Learned estimates of DFT results for real and hypothetical materials (not first-principles results):

trigonal TiRu<sub>3</sub>Ga<sub>2</sub> [P-3m1, #164]
functional: ML-r2SCAN meta-GGA
elastic constant C<sub>13</sub>: 149 GPa

V2Be3Si [R-3m]
functional: ML-r2SCAN meta-GGA
elastic constant C<sub>13</sub>: 63 GPa

monoclinic LuNpMn<sub>2</sub>Co<sub>2</sub>O<sub>10</sub> [P2<sub>1</sub>, #4]
functional: ML-r2SCAN+U
elastic constant C<sub>13</sub>: 117 GPa

tetragonal Bi<sub>2</sub>Zn<sub>4</sub>AgIn<sub>3</sub> [P-4m2, #115]
functional: ML-r2SCAN meta-GGA
elastic constant C<sub>13</sub>: 45 GPa

hexagonal Lu<sub>2</sub>C<sub>12</sub>Ge<sub>7</sub> [P-6, #174]
functional: ML-r2SCAN meta-GGA
elastic constant C<sub>13</sub>: 37 GPa

triclinic Sc<sub>2</sub>SnSe<sub>5</sub> [P-1, #2]
functional: ML-r2SCAN+rVV10
elastic constant C<sub>13</sub>: 26 GPa

tetragonal YNiIn<sub>5</sub> [P4/mmm, #123]
functional: ML-r2SCAN meta-GGA
elastic constant C<sub>13</sub>: 53 GPa

Hf3Re4Si6 [P4/nmm]
functional: ML-r2SCAN meta-GGA
elastic constant C<sub>13</sub>: 134 GPa

HgNiSe2 [P1]
functional: ML-r2SCAN+rVV10
elastic constant C<sub>13</sub>: 30 GPa

hexagonal La<sub>2</sub>PdSi<sub>3</sub> [P6/mmm, #191]
functional: ML-r2SCAN meta-GGA
elastic constant C<sub>13</sub>: 54 GPa

orthorhombic Mg<sub>5</sub>Pd<sub>6</sub>Ga [Immm, #71]
functional: ML-r2SCAN meta-GGA
elastic constant C<sub>13</sub>: 85 GPa

hexagonal SmCuIr [P-62m, #189]
functional: ML-r2SCAN meta-GGA
elastic constant C<sub>13</sub>: 107 GPa